Estimates for ideal, clean interfaces

Crystal  Method  Work of separation [J/m²]
NaBr(100)/CrN(100) interface  estimated r²SCAN+rVV10  0.46